Rough figures, taken from calculations and perturbed at random

A complex of substitutional C on the O sublattice and a Ge_Al substitution in α-Al2O3 was studied in approximate HSE06 (remark: C_O–Ge_Al(+3) has rearranged away from the named sites), where its E_C − ε(+3/+1) equals 5.44 eV. The V_Cu-V_Cu complex in cuprite Cu2O was studied in approximate HSE06 (remark: the host may rearrange around v_Cu–v_Cu(-1)), where its 0/-1 level below the conduction band minimum equals 1.46 eV.